ML-r²SCAN+rVV10 gives rhombohedral ScBi3O6 [R3c] (T/K = 300) a phonon thermal conductivity for a grain size of 100 nm of 1.37 W m⁻¹ K⁻¹.

ML-r²SCAN+rVV10 gives orthorhombic ZnBiCsSe3 [Cmcm] (T/K = 300) a phonon thermal conductivity for a grain size of 100 nm of 0.72 W m⁻¹ K⁻¹.